Machine-learning estimates, not calculations

estimated hybrid DFT (HSE06) gives a complex of a substitutional Ag impurity and a substitutional Sb impurity in diamond cubic Si in Fd-3m, no. 227 a binding energy Eb (> 0 is attractive) for Ag_{Si}^{-1} + Sb_{Si}^{+1} → (Ag_{Si}–Sb_{Si})^{0} of 0.76 eV.

ML-predicted hybrid DFT (HSE06) predicts that N on O's site next to interstitial N in monoclinic HfO2 in P21/c has a binding energy Eb (> 0 is attractive) for N_{O}^{-1} + N_{i}^{-3} → (N_{O}–N_{i})^{-4} of -0.56 eV.

ML-estimated hybrid DFT (HSE06) gives a complex of substitutional Ga on the Zn site and substitutional Sc on the Zn site in wurtzite OZn in P63mc, no. 186 a binding energy Eb (> 0 is attractive) for Ga_{Zn}^{+1} + Sc_{Zn}^{+1} → (Ga_{Zn}–Sc_{Zn})^{+2} of -0.46 eV.

ML-hybrid DFT (HSE06) predicts that a complex of substitutional Mn on the Al site and a Cr interstitial in wurtzite AlN has a binding energy Eb (> 0 is attractive) for Fermi energy at mid-gap of 1.48 eV.

ML-estimated hybrid DFT (HSE06) predicts that a complex of substitutional Sc on the Al site and a Mn interstitial in α-Al2O3 in R-3c, no. 167 has a binding energy Eb (> 0 is attractive) for Sc_{Al}^{0} + Mn_{i}^{+3} → (Sc_{Al}–Mn_{i})^{+3} of 0.31 eV.

estimated hybrid DFT (HSE06) gives a complex of a missing O atom and a H interstitial in alpha-quartz O2Si a binding energy Eb (> 0 is attractive) for V_{O}^{0} + H_{i}^{+1} → (V_{O}–H_{i})^{+1} of 0.99 eV.

ML-hybrid DFT (HSE06) gives a complex of substitutional Al on the Mg site and substitutional Sn on the Mg site in rock salt MgO a binding energy Eb (> 0 is attractive) for Al_{Mg}^{+1} + Sn_{Mg}^{-1} + e⁻ → (Al_{Mg}–Sn_{Mg})^{-1} of 0.89 eV.

ML-estimated hybrid DFT (HSE06) gives a complex of a missing Ge atom and a Fe interstitial in hexagonal GeO2 a binding energy Eb (> 0 is attractive) for V_{Ge}^{0} + Fe_{i}^{+1} → (V_{Ge}–Fe_{i})^{+1} of 3.57 eV.